The (010) surface of Mg2LuSbN4 (Pc) was studied in ML-r²SCAN+rVV10, where its ionization potential equals 4.53 eV.
K7BaTe2H21Au9 (P1, no. 1) was studied in ML-r²SCAN+rVV10, where its estimated band gap equals 0.03 eV.
Fm-3m SrF2(110) on P-3m1 ZrTe2(0001) was studied in ML-r²SCAN+rVV10 (remark: this method failed a lab check), where its work of separation equals 0.27 J/m².
orthorhombic Zr3AlN(010) grown on cubic Co2MnSi(111) was studied in ML-r²SCAN+rVV10 (remark: this method failed a lab check), where its work of separation equals 4.69 J/m².
P4/nmm TmOI(001) on Ibam Ba2ZnBi2(010) was studied in ML-r²SCAN+rVV10 with HSE06 band edges (remark: 4f levels left out), where its valence offset (film less substrate) equals -3.77 eV.
Be4Zr3LuGe3Si (P-6m2, no. 187) was studied in ML-GGA-PBEsol, where its resistivity at 300 K equals 16.4 μΩ cm.
Li(Cd) in SnCdCu2Se3S (Cm, no. 8) was studied in ML-HSE (remark: further charges may be stable), where its transition level above valence band (0/-1) equals 0.04 eV.
Zn4Ag3KF12 (Im-3, no. 204) was studied in ML-r²SCAN, where its electron effective mass equals 0.45 m_e.